Surrogate-model predictions

crystal	functional	remark	result
Fe(110)/SnO2-terminated BaSnO3(001) interface	ML-estimated r2SCAN+rVV10	this method failed a lab check: a work of adhesion's change between two substrates	work of separation (WoS) 2.4 J m⁻²
Pm-3n Mo3Si(110) on Fm-3m Ni(111)	ML-estimated r2SCAN+rVV10	-	work of interfacial separation 4.3 J m⁻²
film of monoclinic Co2Al9(001) on rhombohedral CuGaO2(01-12)	ML-estimated r2SCAN+rVV10	this method failed a lab check: work of separation	work of interfacial separation 1.8 J m⁻²
film of orthorhombic Ni2Ge(001) on hexagonal MoN(11-20)	ML-estimated r2SCAN+rVV10	-	work of interfacial separation 3.7 J m⁻²
film of orthorhombic perovskite NaMgF3(010) on NaCl-type NaH(100)	ML-estimated r2SCAN+rVV10	-	work of interfacial separation 0.5 J m⁻²
film of tetragonal FePt(100) on cubic Xe(100)	ML-estimated r2SCAN+rVV10	this method failed a lab check: work of separation	work of interfacial separation 0.2 J m⁻²
film of tetragonal AgAlS2(110) on rhombohedral RbNdSe2(10-14)	ML-estimated r2SCAN+rVV10	-	work of interfacial separation 0.5 J m⁻²
film of α-CdP2(010) on cubic Rb2PtCl6(100)	ML-estimated r2SCAN+rVV10	-	work of interfacial separation 0.5 J m⁻²
film of tetragonal SrNb4O6(001) on orthorhombic CaAg(111)	ML-estimated r2SCAN+rVV10	-	work of interfacial separation 1.9 J m⁻²
film of hexagonal Co(0001) on CrB-type NiB(010)	ML-estimated r2SCAN+rVV10	-	work of interfacial separation 3.7 J m⁻²
film of hexagonal Cr2AlC(0001) on tetragonal FePt(101)	ML-estimated r2SCAN+rVV10	-	work of interfacial separation 5.1 J m⁻²
film of tetragonal NbAs(001) on tetragonal BaO2(001)	ML-estimated r2SCAN+rVV10	this method failed a lab check: work of separation	work of interfacial separation 4.3 J m⁻²
film of trigonal ZrTe2(0001) on AlB2-type ThNi2(0001)	ML-estimated r2SCAN+rVV10	-	work of interfacial separation 1.9 J m⁻²
film of B2 TiTc(100) on cubic PdCu3(110)	ML-estimated r2SCAN+rVV10	-	work of interfacial separation 3.8 J m⁻²
film of hexagonal WC(11-20) on bcc Na(110)	ML-estimated r2SCAN+rVV10	-	work of interfacial separation 1.6 J m⁻²
film of α-Mg3Sb2(0001) on orthorhombic Ag3AsS4(010)	ML-estimated r2SCAN+rVV10	-	work of interfacial separation 1.1 J m⁻²
R-3m Bi(01-12) on R-3c Ni3C(01-12)	ML-estimated r2SCAN+rVV10	-	work of interfacial separation 2.5 J m⁻²
Pt3Sn(111)/B-terminated Ta2B(001) interface	ML-estimated r2SCAN+rVV10	this method has passed no lab check, and failed one on pairs that react	work of separation (WoS) 3.6 J m⁻²
R-3 Mo3Te4(10-11) on P21/m Ir4Si5(001)	ML-estimated r2SCAN+rVV10	-	work of interfacial separation 1.1 J m⁻²
film of α-Ga(001) on fcc Pt(110)	ML-estimated r2SCAN+rVV10	-	work of interfacial separation 4.3 J m⁻²
Fm-3m NiSi2(111) on P63/mmc GaSe(0001)	ML-estimated r2SCAN+rVV10	this method failed a lab check: work of separation	work of interfacial separation 0.3 J m⁻²
film of hexagonal Ti2AlC(0001) on antifluorite Be2C(111)	ML-estimated r2SCAN+rVV10	this method failed a lab check: work of separation	work of interfacial separation 3.9 J m⁻²
film of cubic VN(100) on chalcopyrite MgGeP2(101)	ML-estimated r2SCAN+rVV10	this method failed a lab check: work of separation	work of interfacial separation 1 J m⁻²
film of fcc Pd(111) on tetragonal Pt3Ge(101)	ML-estimated r2SCAN+rVV10	-	work of interfacial separation 3.7 J m⁻²
TiAl(101)/NiSi(210) interface	ML-estimated r2SCAN+rVV10	this method has passed no lab check, and failed one on pairs that react	work of separation (WoS) 3.3 J m⁻²
P-3m1 Ni2In3(0001) on P6/mmm LaGa2(0001)	ML-estimated r2SCAN+rVV10	-	work of interfacial separation 2.7 J m⁻²
film of delafossite CuCrO2(11-20) on orthorhombic Ag2O3(110)	ML-estimated r2SCAN+rVV10	-	work of interfacial separation 2.1 J m⁻²
Pnnm In4Te3(010) on F-43m TmNiSb(110)	ML-estimated r2SCAN+rVV10	-	work of interfacial separation 1 J m⁻²
I4/mmm In(001) on F-43m SiC(110)	ML-estimated r2SCAN+rVV10	this method failed a lab check: work of separation	work of interfacial separation 1.9 J m⁻²
film of orthorhombic Sb2Se3(100) on tetragonal BiOCl(001)	ML-estimated r2SCAN+rVV10	-	work of interfacial separation 0.2 J m⁻²
film of orthorhombic YSi(010) on zinc-blende BeTe(110)	ML-estimated r2SCAN+rVV10	this method failed a lab check: work of separation	work of interfacial separation 0.9 J m⁻²
Li(110)/TaB(111) interface	ML-estimated r2SCAN+rVV10	this method has passed no lab check, and failed one on pairs that react	work of separation (WoS) 2.3 J m⁻²